Machine-learning estimates, not calculations

β-Ga2O3 in C2/m, interstitial Cr next to interstitial Mn
functional: ML-predicted DFT-HSE06
remark: shallow levels aren't counted
E(+5/+4) - E_VBM: 1.02 eV

corundum (aluminum(III) oxide), complex formed by a germanium-for-aluminum substitution and vanadium in an interstitial position
functional: estimated DFT-HSE06
pairing energy (neutral pair from neutral constituents, positive = bound): 2.78 eV